Learned estimates of DFT results for real and hypothetical materials:

[ML-r²SCAN] amorphous As38La36Er26 oxide (remark: a learned potential made the glass): ΔE_form = -2.95 eV/atom
[ML-r²SCAN] amorphous Y47Si40Al13 oxide (remark: a learned potential made the glass): ΔE_form = -3.38 eV/atom
[ML-r²SCAN] a-Si₀.₉Y₀.₁O₁.₇₅N₀.₁₃ (remark: a learned potential made the glass): ΔE_form = -2.83 eV/atom
[ML-r2SCAN+D3] a-Ga₄₅Ge₂₆Te₂₃Se₆ (at.%) (remark: a learned potential made the glass): ΔE_form = -0.20 eV/atom
[ML-r2SCAN+D3] a-Ge₁₃As₃₉Sb₁₃Te₁₆S₁₉ (at.%) (remark: a learned potential made the glass): ΔE_form = 0.02 eV/atom
[ML-r²SCAN] a-Si₀.₈Y₀.₂O₁.₆N₀.₂ (remark: a learned potential made the glass): ΔE_form = -2.83 eV/atom
[ML-r²SCAN] amorphous Se47Si28Al25 oxide (remark: a learned potential made the glass): ΔE_form = -2.31 eV/atom
[ML-r²SCAN] amorphous Sb60Ti25Sc15 oxide (remark: a learned potential made the glass): ΔE_form = -2.29 eV/atom
[ML-r²SCAN] amorphous As51Y44Al5 oxynitride with 8% N (remark: a learned potential made the glass): ΔE_form = -2.70 eV/atom
[ML-r²SCAN] amorphous Sb48Y39Al13 oxynitride with 37% N (remark: a learned potential made the glass): ΔE_form = -1.97 eV/atom
[ML-r2SCAN+D3] amorphous Te31S69 (remark: a learned potential made the glass): ΔE_form = 0.08 eV/atom
[ML-r²SCAN] a-Si₀.₆Al₀.₃₅Y₀.₀₅O₁.₁₈N₀.₄₁ (remark: a learned potential made the glass): ΔE_form = -2.47 eV/atom
[ML-r2SCAN+D3] a-As₂₁Sb₁₄Te₆₅ (at.%) (remark: a learned potential made the glass): ΔE_form = 0.08 eV/atom
[ML-r²SCAN] a-La₀.₇₅Si₀.₁₇Y₀.₀₈O₁.₁₅N₀.₂₉ (remark: a learned potential made the glass): ΔE_form = -2.97 eV/atom
[ML-r²SCAN] a-Mg₀.₄₇Si₀.₃₁Ta₀.₂₂O₀.₉₃N₀.₄₈ (remark: a learned potential made the glass): ΔE_form = -2.26 eV/atom
[ML-r2SCAN+D3] a-Ge₉As₂₅Te₆₆ (at.%) (remark: a learned potential made the glass): ΔE_form = 0.11 eV/atom
[ML-r²SCAN] a-Si₀.₇Ti₀.₁₈Sr₀.₁₂O₁.₀₄N₀.₅₆ (remark: a learned potential made the glass): ΔE_form = -2.30 eV/atom
[ML-r2SCAN+D3] a-As₁₅Te₆₃Se₂₂ (at.%) (remark: a learned potential made the glass): ΔE_form = 0.09 eV/atom
[ML-r²SCAN] a-Al₂O₃–La₂O₃–SiO₂–Y₂O₃ (65.4 mol% Al₂O₃, 16.8 mol% La₂O₃, 13.1 mol% SiO₂, 4.7 mol% Y₂O₃) (remark: a learned potential made the glass): ΔE_form = -3.28 eV/atom
[ML-r2SCAN+D3] a-Si₁₂As₂₈Te₃₃Se₂₇ (at.%) (remark: a learned potential made the glass): ΔE_form = -0.04 eV/atom
[ML-r²SCAN] a-SrO–Al₂O₃–SiO₂ (50.9 mol% SrO, 18.3 mol% Al₂O₃, 30.8 mol% SiO₂) (remark: a learned potential made the glass): ΔE_form = -3.19 eV/atom
[ML-r2SCAN+D3] a-Ge₁₄Si₅₉Sb₂₇ (at.%) (remark: a learned potential made the glass): ΔE_form = -0.18 eV/atom
[ML-r²SCAN] amorphous Si58La40Sr2 oxide (remark: a learned potential made the glass): ΔE_form = -3.29 eV/atom
[ML-r²SCAN] a-Al₂O₃–SiO₂–TiO₂–Y₂O₃ (29.3 mol% Al₂O₃, 42.2 mol% SiO₂, 21.8 mol% TiO₂, 6.8 mol% Y₂O₃) (remark: a learned potential made the glass): ΔE_form = -3.13 eV/atom
[ML-r2SCAN+D3] a-Ge₂₆Sb₁₆Se₅₈ (at.%) (remark: a learned potential made the glass): ΔE_form = -0.17 eV/atom
[ML-r²SCAN] a-Al₂O₃–SiO₂ (40.8 mol% Al₂O₃, 59.2 mol% SiO₂) (remark: a learned potential made the glass): ΔE_form = -3.02 eV/atom
[ML-r²SCAN] a-SiO₂–La₂O₃–SrO–TiO₂ (52.7 mol% SiO₂, 19.8 mol% La₂O₃, 14.4 mol% SrO, 13.2 mol% TiO₂) (remark: a learned potential made the glass): ΔE_form = -3.32 eV/atom
[ML-r2SCAN+D3] a-Ga₄₂Ge₈Te₅₀ (at.%) (remark: a learned potential made the glass): ΔE_form = -0.27 eV/atom
[ML-r2SCAN+D3] a-Ge₃₂As₉Se₅₉ (at.%) (remark: a learned potential made the glass): ΔE_form = -0.15 eV/atom
[ML-r2SCAN+D3] a-Al₉Sb₈Te₆₅Se₁₈ (at.%) (remark: a learned potential made the glass): ΔE_form = -0.08 eV/atom
[ML-r²SCAN] a-SiO₂–Al₂O₃–La₂O₃ (51.9 mol% SiO₂, 25.2 mol% Al₂O₃, 23 mol% La₂O₃) (remark: a learned potential made the glass): ΔE_form = -3.27 eV/atom
[ML-r²SCAN] a-Si₀.₇₇La₀.₁₈Y₀.₀₅O₁.₅₉N₀.₂ (remark: a learned potential made the glass): ΔE_form = -2.86 eV/atom